Surrogate-model predictions

{"compound": "rutile (titanium(IV) oxide)", "system": "Vac_Ti–O_i pair", "method": "ML-predicted hybrid DFT (HSE06)", "association energy (Vac_Ti^{×} + O_i^{×} → (Vac_Ti–O_i)^{×}, isolated defects minus complex) [eV]": 1.07}
{"compound": "monoclinic ordered Hf0.5Zr0.5O2", "space_group": "Pc, No. 7", "system": "Be_Hf–C_O pair, ordered alloy structure", "method": "ML-estimated hybrid DFT (HSE06)", "remark": "shallow levels aren't counted", "(0/−4) CTL below the CBM [eV]": 1.73}
{"compound": "monoclinic ZrO2", "space_group": "P21/c", "system": "B on Zr's site next to P on O's site", "method": "ML-hybrid DFT (HSE06)", "remark": "shallow levels aren't counted", "(+4/+2) CTL below the CBM [eV]": 2.71}
{"compound": "elemental silicon", "system": "Pt_Si–N_i pair", "method": "ML-predicted hybrid DFT (HSE06)", "association energy (neutral defects, isolated defects minus complex) [eV]": 1.47}
{"compound": "3C-carborundum", "space_group": "F-43m, No. 216", "system": "migration of the tin interstitial, charge state 0", "method": "ML-hybrid DFT (HSE06)", "migration barrier [eV]": 2.3}
{"compound": "alpha-Al2O3", "space_group": "R-3c", "system": "Hf on Al's site next to Y on Al's site", "method": "estimated hybrid DFT (HSE06)", "association energy (Hf_Al′′ + Y_Al^{×} → (Hf_Al–Y_Al)′′, isolated defects minus complex) [eV]": 0.9}
{"compound": "zinc monoxide", "system": "Mo_Zn–H_i pair", "method": "ML-estimated hybrid DFT (HSE06)", "association energy (Mo_Zn^{••} + H_i^{•} → (Mo_Zn–H_i)^{•••}, isolated defects minus complex) [eV]": -1}
{"compound": "monoclinic indium gallium zinc oxide", "space_group": "P2/m, No. 10", "system": "Al_Ga–Ca_Ga pair, ordered alloy structure", "method": "ML-hybrid DFT (HSE06)", "remark": "shallow levels aren't counted", "(0/−1) CTL above the VBM [eV]": 0.56}
{"compound": "orthorhombic hafnium(IV) oxide", "space_group": "Pca21, No. 29", "system": "F_O–Lu_Hf pair", "method": "surrogate hybrid DFT (HSE06)", "remark": "shallow levels aren't counted", "(+1/0) CTL above the VBM [eV]": 0.4}
{"compound": "zinc-blende ZnS", "space_group": "F-43m", "system": "Ag on Zn's site next to Fe on Zn's site", "method": "estimated hybrid DFT (HSE06)", "association energy (neutral defects, isolated defects minus complex) [eV]": 0.47}
{"compound": "α-quartz SiO2", "space_group": "P3221", "system": "Sc on Si's site next to interstitial Cu", "method": "estimated hybrid DFT (HSE06)", "association energy (Fermi level at the conduction band minimum, isolated defects minus complex) [eV]": -0.11}
{"compound": "fluorite calcium difluoride", "system": "P_F–Se_F pair", "method": "estimated hybrid DFT (HSE06)", "association energy (P_F^{••••••} + Se_F^{•} → (P_F–Se_F)^{•••••••}, isolated defects minus complex) [eV]": 0.28}
{"compound": "β-Ga2O3", "space_group": "C2/m", "system": "B on Ga's site next to interstitial Mn", "method": "ML-predicted hybrid DFT (HSE06)", "remark": "shallow levels aren't counted", "(+1/0) CTL above the VBM [eV]": 3.73}
{"compound": "GaN", "space_group": "P63mc", "system": "Cu migration by the vacancy mechanism, wurtzite, on Ga's site, paired with a vacancy of Ga, charge -5", "method": "ML-DFT (r2SCAN)", "migration barrier [eV]": 2.04}
{"compound": "Cu2O", "space_group": "Pn-3m", "system": "Cd on Cu's site next to Sb on Cu's site", "method": "ML-hybrid DFT (HSE06)", "association energy (neutral defects, isolated defects minus complex) [eV]": 0.28}
{"compound": "rhombohedral lanthanum aluminium oxide", "space_group": "R-3c, No. 167", "system": "I_O–Sr_La pair", "method": "ML-hybrid DFT (HSE06)", "association energy (I_O^{•••} + Sr_La^{•} → (I_O–Sr_La)^{••••}, isolated defects minus complex) [eV]": 0.63}
{"compound": "zinc telluride", "system": "S_Te–Vac_Zn pair", "method": "estimated hybrid DFT (HSE06)", "association energy (neutral defects, isolated defects minus complex) [eV]": 0.24}
{"compound": "bixbyite diindium trioxide", "space_group": "Ia-3, No. 206", "system": "La_In–N_O pair", "method": "ML-hybrid DFT (HSE06)", "remark": "shallow levels aren't counted", "(+1/0) CTL above the VBM [eV]": 1.81}
{"compound": "2H-tungsten(IV) selenide", "space_group": "P63/mmc, No. 194", "system": "I_Se–In_W pair", "method": "ML-predicted hybrid DFT (HSE06)", "association energy (Fermi level at the valence band maximum, isolated defects minus complex) [eV]": 0.4}
{"compound": "cubic yttrium sesquioxide", "system": "Sn_Y–Te_O pair", "method": "ML-hybrid DFT (HSE06)", "association energy (Sn_Y′′ + Te_O^{×} → (Sn_Y–Te_O)′′, isolated defects minus complex) [eV]": 1.12}